Ag16Ga8Al8OSe31 (P1) by ML-r2SCANh (remark: without LO-TO splitting) -> top zone-centre optical mode 458 cm-1
monoclinic Be1 Li4 O4 Zn1 (C2, No. 5) by ML-r²SCAN (remark: without LO-TO splitting) -> top zone-centre optical mode 766 cm-1
orthorhombic Ag4 Cu2 S9 Sn3 (Pca2_1, No. 29) by ML-r²SCAN (remark: without LO-TO splitting) -> top zone-centre optical mode 361 cm-1
orthorhombic Ag1 K2 Nb1 S4 (Fddd, No. 70) by ML-r2SCAN+rVV10 (remark: without LO-TO splitting) -> top zone-centre optical mode 445 cm-1